# Machine-learning estimates for known or invented materials (not first-principles results)

Calculations on the (01-13) AlGeP surface (P3m1) with an ML model of the study of adsorption in HSE06 (starting from r²SCAN's structures) yield a S adsorption energy (HSE06) of -0.72 eV. Calculations on the (010) surface of Ba4PCl5 (Immm) with ML-r2SCAN yield a H adsorption energy (r2SCAN) of 0.63 eV. Calculations on the (0001) surface of Fe3Si2 (R-3m) with an ML model of the study of adsorption in HSE06 (starting from r²SCAN's structures) yield a H adsorption energy (HSE06) of -0.70 eV. Calculations on the (1 0 1) Ca4AlGe surface (I422) with ML-BEEF-vdW, on RPBE's structures yield a BEEF-vdW-computed energy of adsorption for CO of -1.42 eV.